Machine-learning estimates, not calculations

Pm-3m ScRh3(100) on Pm-3m ZrRh3(100) by ML-predicted r2SCAN+rVV10 → work of separation W_sep 5.63 J/m^2
Fm-3m tin telluride (100) deposited on I-42d silica (110) by ML-predicted r2SCAN+rVV10 → work of separation W_sep 0.78 J/m^2
Fd-3m bismuth iridate (100) deposited on C2/c Cu6Sn5 (001) by ML-predicted r2SCAN+rVV10 → work of separation W_sep 1.55 J/m^2
Im-3m tungsten (110) deposited on Pm-3m TmTl (111) by ML-predicted r2SCAN+rVV10 → work of separation W_sep 2.97 J/m^2
Pm-3m Ti3AlC (100) deposited on R-3m PtCoO2 (0001) by ML-predicted r2SCAN+rVV10 → work of separation W_sep 6.38 J/m^2
Fm-3m cobalt (110) deposited on P4_2/mnm magnesium fluoride (110) by ML-predicted r2SCAN+rVV10 (remark: this method failed a lab check: work of separation) → work of separation W_sep 0.65 J/m^2
strontium (001) on a Sn-terminated titanium tin carbide (0001) substrate by ML-predicted r2SCAN+rVV10 (remark: this method has passed no lab check, and failed one on pairs that react) → work of separation W_sep 1.83 J/m^2
Im-3m Nb(100) on I-42m Cu2CdSiTe4(001) by ML-predicted r2SCAN+rVV10 (remark: this method failed a lab check: work of separation) → work of separation W_sep 2.25 J/m^2
Pnma sodium magnesium fluoride (010) deposited on P-4m2 Si3Ge (110) [diamond structure (100)] by ML-predicted r2SCAN+rVV10 → work of separation W_sep 0.66 J/m^2
F-43m LiAlGe (110) deposited on P6_3/mmc SrAgP (0001) by ML-predicted r2SCAN+rVV10 → work of separation W_sep 1.35 J/m^2
Pnma trinickel boride (001) deposited on P2_1/m tantalum trisulfide (10-2) by ML-predicted r2SCAN+rVV10 → work of separation W_sep 1.75 J/m^2
aluminum (111) on a zirconium nitride (110) substrate by ML-predicted r2SCAN+rVV10 (remark: this method has passed no lab check, and failed one on pairs that react) → work of separation W_sep 2.98 J/m^2
Pa-3 palladium diarsenide (100) deposited on P4/nmm lanthanum copper oxyselenide (102) by ML-predicted r2SCAN+rVV10 (remark: this method failed a lab check: work of separation) → work of separation W_sep 0.85 J/m^2
Fm-3m scandium antimonide (100) deposited on P2_1/c molybdenum dioxide (010) by ML-predicted r2SCAN+rVV10 → work of separation W_sep 1.11 J/m^2
F-43m indium arsenide (110) deposited on Fm-3m calcium selenide (100) by ML-predicted r2SCAN+rVV10 → work of separation W_sep 0.5 J/m^2
lanthanum (001) on a sodium oxide (110) substrate by ML-predicted r2SCAN+rVV10 (remark: this method failed a lab check: a work of adhesion's change between two substrates) → work of separation W_sep 1.36 J/m^2
P-43m copper tantalum sulfide (100) deposited on F-43m beryllium telluride (100) by ML-predicted r2SCAN+rVV10 → work of separation W_sep 1.11 J/m^2
Fm-3m La(110) on Fm-3m CaS(100) by ML-predicted r2SCAN+rVV10 (remark: this method failed a lab check: work of separation) → work of separation W_sep 0.96 J/m^2
Fm-3m Co2FeAl (100) deposited on P6/mmm niobium diboride (0001) by ML-predicted r2SCAN+rVV10 → work of separation W_sep 5.69 J/m^2
P6_3/mcm pentatitanium trisilicide (0001) deposited on Pmn2_1 tantalum iridium telluride (001) by ML-predicted r2SCAN+rVV10 → work of separation W_sep 1.68 J/m^2
Cmcm Pd3Te2(010) on C2/c SrAl4O7(110) by ML-predicted r2SCAN+rVV10 (remark: this method failed a lab check: work of separation) → work of separation W_sep 1.25 J/m^2
P-3m1 CaMg2Sb2 (0001) deposited on Pnnm platinum dioxide (100) by ML-predicted r2SCAN+rVV10 → work of separation W_sep 2.61 J/m^2
Fm-3m terbium arsenide (100) deposited on Fm-3m lanthanum monotelluride (100) by ML-predicted r2SCAN+rVV10 → work of separation W_sep 1.04 J/m^2
I-42d copper aluminum diselenide (101) deposited on Fd-3m germanium (110) by ML-predicted r2SCAN+rVV10 → work of separation W_sep 1.02 J/m^2
Pna2_1 zinc germanium nitride (010) deposited on P6_3mc zinc oxide (11-20) by ML-predicted r2SCAN+rVV10 → work of separation W_sep 3.21 J/m^2
Fd-3m NdPt2(110) on Pcca BiGaO3(001) by ML-predicted r2SCAN+rVV10 (remark: this method failed a lab check: work of separation) → work of separation W_sep 1.96 J/m^2
Cmcm vanadium monoboride (010) deposited on P6_3/mmc Ti2InN (0001) by ML-predicted r2SCAN+rVV10 → work of separation W_sep 5.49 J/m^2
Pm-3m TmIn3 (100) deposited on F-43m aluminum antimonide (110) by ML-predicted r2SCAN+rVV10 (remark: this method failed a lab check: work of separation) → work of separation W_sep 1.25 J/m^2
Pm-3m BaSnO3(110) on Fm-3m Na2Te(110) by ML-predicted r2SCAN+rVV10 → work of separation W_sep 0.83 J/m^2
Pm-3m TaIr3(100) on Cmce KO(110) by ML-predicted r2SCAN+rVV10 (remark: this method failed a lab check: work of separation) → work of separation W_sep 1.42 J/m^2
P63/mmc MoSe2(0001) on Fd-3m Ge(100) by ML-predicted r2SCAN+rVV10 → work of separation W_sep 0.46 J/m^2
P-6m2 molybdenum phosphide (0001) deposited on Pm-3n trivanadium silicide (111) by ML-predicted r2SCAN+rVV10 → work of separation W_sep 5.5 J/m^2